Surrogate-model predictions

The Si self-interstitial neighboring a Zn-for-C substitution in 4H-SiC was studied in ML-estimated HSE, where its binding energy E_b ((Zn_C–Si_i)²⁺ from Zn_C⁰ + Si_i²⁺, isolated defects minus complex) equals 2.73 eV.